Estimated by a model fitted to DFT

When Pnma PrScO3(100) on Pnma Sb2S3(100) is calculated with ML-estimated r²SCAN+rVV10, the work of separation per unit area is 0.69 J/m².